Surrogate-model predictions

formula	space group	system	functional	result
zinc-blende GaAs	F-43m	Te on As's site next to interstitial O	surrogate HSE	pairing energy (> 0 is attractive) for (Te(As)-Oᵢ)¹⁺ from Te(As)¹⁺ + Oᵢ⁰ 0.05 eV
HfSiO4	I41/amd	F on O's site next to S on O's site	ML-estimated HSE	pairing energy (> 0 is attractive) for Fermi level at the valence band maximum -1.19 eV
bixbyite indium oxide	-	vacancy-W pair (V(O)–W(In))	ML-estimated HSE	pairing energy (> 0 is attractive) for (W(In)-V(O))²⁺ from W(In)³⁺ + V(O)¹⁺ + 2 e⁻ 0.15 eV
h-BN	P63/mmc	vacancy of N next to interstitial Mn	ML-predicted HSE	pairing energy (> 0 is attractive) for Fermi level at the conduction band minimum 3.11 eV
zinc oxide	-	Li-Co pair (Liᵢ–Coᵢ)	estimated HSE	pairing energy (> 0 is attractive) for (Coᵢ-Liᵢ)³⁺ from Coᵢ²⁺ + Liᵢ¹⁺ -0.86 eV
diamond cubic Si	Fd-3m	C on Si's site next to F on Si's site	ML-predicted HSE	pairing energy (> 0 is attractive) for Fermi level at the valence band maximum 0.82 eV
wurtzite beryllium oxide	-	Cu-Ca pair (Cuᵢ–Ca(Be))	ML-predicted HSE	pairing energy (> 0 is attractive) for Fermi level at the valence band maximum -0.24 eV
baddeleyite (zirconia)	-	F-W pair (Fᵢ–W(Zr))	ML-predicted HSE	pairing energy (> 0 is attractive) for (W(Zr)-Fᵢ)²⁻ from W(Zr)¹⁻ + Fᵢ¹⁻ -0.05 eV